Machine-learning estimates, not calculations

| Formula | Functional | Remark | Separation work [J m⁻²] |
|---|---|---|---|
| film of orthorhombic V₆Si₅(010) on hexagonal Ru₇B₃(10-10) | ML-r2SCAN+rVV10 | - | 5.53 |
| Fm-3m ZrC(100) on P4/nmm InBi(001) | ML-r2SCAN+rVV10 | - | 0.87 |
| film of rock-salt NdTe(100) on fcc Co(110) | ML-r2SCAN+rVV10 | - | 2.18 |
| film of cubic Ir(100) on cubic CsCl(110) | ML-r2SCAN+rVV10 | this method failed a lab check: work of separation | 0.63 |